# ML estimates for materials that may not exist (not first-principles results)

With ML-r²SCAN, we obtain for SrAuZn2Al [Imm2, #44] an absorption of a small sphere in water (700 to 1350 nm) of 4.23 μm²/μm³.